amorphous (Al2O3)0.74(La2O3)0.26 | ML-r²SCAN with HSE06's shift (remark: a learned potential made the glass; this method failed a lab check) | predicted band gap energy by the Tauc method: 6.10 eV
amorphous In21Ge35Se36S8 | ML-r²SCAN with HSE06's shift (remark: a learned potential made the glass; this method failed a lab check) | predicted band gap energy by the Tauc method: 0.53 eV
amorphous Ge23S65Se12 | ML-r²SCAN with HSE06's shift (remark: a learned potential made the glass; this method failed a lab check) | predicted band gap energy by the Tauc method: 2.29 eV
amorphous (La2O3)0.44(Bi2O3)0.4(Ta2O5)0.16 | ML-r²SCAN with HSE06's shift (remark: a learned potential made the glass; this method failed a lab check) | predicted band gap energy by the Tauc method: 3.62 eV
amorphous (Nb2O5)0.49(La2O3)0.38(Ta2O5)0.13 | ML-r²SCAN with HSE06's shift (remark: a learned potential made the glass; this method failed a lab check) | predicted band gap energy by the Tauc method: 4.56 eV
amorphous Ge17Si74P6Te3 | ML-r²SCAN with HSE06's shift (remark: a learned potential made the glass; this method failed a lab check) | predicted band gap energy by the Tauc method: 1.13 eV
amorphous Sb41Ge3Se56 | ML-r²SCAN with HSE06's shift (remark: a learned potential made the glass; this method failed a lab check) | predicted band gap energy by the Tauc method: 1.21 eV
amorphous (In2O3)0.389(SnO2)0.319(ZnO)0.292 | ML-r²SCAN with HSE06's shift (remark: a learned potential made the glass; this method failed a lab check) | predicted band gap energy by the Tauc method: 2.01 eV